Estimated by a model fitted to DFT

AgLaOS (102) on a BaMg2Bi2 (0001) substrate / ML-estimated r²SCAN+rVV10 / work of separation: 0.99 J/m2
I4/mcm W5Si3(110) on Pm-3m Ca3PN(110) / ML-estimated r²SCAN+rVV10 (remark: this method failed a lab check: work of separation) / work of separation: 2.03 J/m2
CuZn(110) on Mo2C(110) (ζ-Fe2N structure) / ML-estimated r²SCAN+rVV10 (remark: this method has passed no lab check, and failed one on pairs that react) / work of separation: 3.24 J/m2
P63/mmc Cr2AlC(0001) on Fm-3m ZrN(100) / ML-estimated r²SCAN+rVV10 / work of separation: 2.85 J/m2